compound; symmetry; functional; absorption of a small sphere in water (400 to 700 nm) [μm²/μm³]
Zr2Ti4AlGa2Sb3; I-4m2; ML-r²SCAN; 13.2
LiAg7As8Se20; No. 12; ML-r2SCAN+rVV10; 9.7
La4Ti11Ga3Cu3Ni; No. 5; ML-r²SCAN; 15.4
intermetallic HfNiGa4; No. 44; ML-r²SCAN; 10.5
intermetallic Mo8MnAl2; No. 12; ML-r²SCAN; 9.1
LaZrN2; P4/nmm; ML-r²SCAN; 17.8
intermetallic Ni2Rh2Ir; No. 12; ML-r²SCAN; 7.76
intermetallic Fe5CoNi4; No. 83; ML-r²SCAN; 13.6
PdSZn6; No. 123; ML-r²SCAN; 17.1
Li4PdSn; P3m1; ML-r²SCAN; 30.5
La3Zr3Al8Ir2Pt3; No. 111; ML-r²SCAN; 16.5
intermetallic Mg2In4CuPt3; No. 166; ML-r²SCAN; 23.9
intermetallic CaYAg6; No. 38; ML-r²SCAN; 35.0
intermetallic Y3Rh3Zn2Sn; No. 38; ML-r²SCAN; 16.2
intermetallic Y4Ru9Al13; No. 187; ML-r²SCAN; 16.8
AlSnSe (aluminum tin selenide); No. 166; ML-r2SCAN+rVV10; 6.88